an orthorhombic CaSc2O4(001)/anti-K2NiF4-type Ca4Bi2O(001) stack was studied in ML-r²SCAN+rVV10 with HSE06 band edges, where its valence offset (film less substrate) equals -4.17 eV. a trigonal CaCd2Sb2(0001)/tetragonal BaTe3(100) stack was studied in ML-r²SCAN+rVV10 with HSE06 band edges, where its valence offset (film less substrate) equals 1.32 eV. Within ML-r²SCAN+rVV10 with HSE06 band edges, a triclinic HfZrO4(001) [baddeleyite (001)]/hexagonal BeO(11-20) stack, lattice match 2 is found to have a valence offset (film less substrate) of 0.50 eV. Within ML-r²SCAN+rVV10 with HSE06 band edges, a rutile-type CoF2(101)/cubic BeS(100) stack is found to have a valence offset (film less substrate) of -1.30 eV. Within ML-r²SCAN+rVV10 with HSE06 band edges, Fddd RuAl2(001) on R-3c Al2O3(0001), fit 2 is found to have a valence offset (film less substrate) of 4.43 eV. Within ML-r²SCAN+rVV10 with HSE06 band edges, a γ-Li3PO4(100)/cubic AlP(110) stack is found to have a valence offset (film less substrate) of -2.96 eV. a cubic LiBr(100)/orthorhombic PbBi2S4(001) stack was studied in ML-r²SCAN+rVV10 with HSE06 band edges, where its valence offset (film less substrate) equals -1.00 eV. Pm-3m KMgH3(110) on R-3m NaRhO2(10-14) was studied in ML-r²SCAN+rVV10 with HSE06 band edges, where its valence offset (film less substrate) equals -1.34 eV.